Surrogate-model predictions

surrogate HSE06 predicts that the nearest-neighbour pair of the Ge_Y substitutional defect and the Ti-on-Y substitution in bixbyite Y2O3 (remark: shallow levels aren't counted) has a thermodynamic -1/-2 level above the valence band of 5 eV.

ML-estimated HSE06 predicts that In on Hf's site next to In on Si's site in hafnon (HfSiO4) (remark: shallow levels aren't counted) has a transition level above valence band (+1/0) of 0.23 eV.